Estimated by a model fitted to DFT

[surrogate r2SCAN+rVV10] bcc W(100)/AuSn(10-11) junction: W_sep = 3.76 J m-2
[surrogate r2SCAN+rVV10] Sn(100)/Cu2SnTe3(010) junction: W_sep = 0.55 J m-2
[surrogate r2SCAN+rVV10] Fm-3m KF(100) on Fm-3m CaSe(100): W_sep = 0.37 J m-2
[surrogate r2SCAN+rVV10] I4/mcm V5Si3(100) on Fddd TiSi2(111): W_sep = 4.28 J m-2
[surrogate r2SCAN+rVV10] brookite-structured TiO2(001)/Cu3Au(111) interface (remark: this method failed a lab check: a work of adhesion's change between two substrates): W_sep = 1.03 J m-2
[surrogate r2SCAN+rVV10] Ti2N(110)/W2B(101) junction: W_sep = 4.78 J m-2
[surrogate r2SCAN+rVV10] TiAl3(001)/Gd3BiO3(100) junction (remark: this method failed a lab check: work of separation): W_sep = 2.08 J m-2
[surrogate r2SCAN+rVV10] Ta2Ni(211)/MgBr2(0001) junction (remark: this method failed a lab check: work of separation): W_sep = 0.39 J m-2
[surrogate r2SCAN+rVV10] HfIr3(110)/ZnSe(110) junction (remark: this method failed a lab check: work of separation): W_sep = 2.52 J m-2
[surrogate r2SCAN+rVV10] TiN(100)/FeF2(001) junction (remark: this method failed a lab check: work of separation): W_sep = 1.49 J m-2
[surrogate r2SCAN+rVV10] Fe3Al(100)/Gd3BiO3(100) junction (remark: this method failed a lab check: work of separation): W_sep = 2.55 J m-2
[surrogate r2SCAN+rVV10] P63/mmc Al5C3N(0001) on Fm-3m CsF(100): W_sep = 0.59 J m-2
[surrogate r2SCAN+rVV10] Ta2AlC(0001)/Co2AlSi2(0001) junction: W_sep = 4.76 J m-2
[surrogate r2SCAN+rVV10] Re(10-11)/Ba3P2O8(0001) junction (remark: this method failed a lab check: work of separation): W_sep = 0.75 J m-2
[surrogate r2SCAN+rVV10] CuS(0001)/tetragonal PbTiO3(100) junction (remark: this method failed a lab check: work of separation): W_sep = 0.85 J m-2
[surrogate r2SCAN+rVV10] Pa(101)/Te(10-10) junction (remark: this method failed a lab check: work of separation): W_sep = 3.05 J m-2
[surrogate r2SCAN+rVV10] VC(001)/K(110) interface (remark: this method has passed no lab check, and failed one on pairs that react): W_sep = 0.84 J m-2
[surrogate r2SCAN+rVV10] Be(0001) on SiC(10−10) (4H structure) (remark: this method failed its lab check): W_sep = 2.69 J m-2
[surrogate r2SCAN+rVV10] ZrSiSe(001)/Ni2Si(100) junction: W_sep = 1.39 J m-2
[surrogate r2SCAN+rVV10] NdB6(111)/Ta5N6(0001) junction: W_sep = 2.16 J m-2
[surrogate r2SCAN+rVV10] Pd3S(001)/CaMg2Sb2(10-11) junction (remark: this method failed a lab check: work of separation): W_sep = 1.95 J m-2
[surrogate r2SCAN+rVV10] Pt(111)/NiMnSb(110) junction: W_sep = 3.64 J m-2
[surrogate r2SCAN+rVV10] Aea2 Si2CN4(100) on P3121 GeO2(01-11): W_sep = 1.78 J m-2
[surrogate r2SCAN+rVV10] P4mm PbTiO3(100) on I41/amd ThCl4(101): W_sep = 0.55 J m-2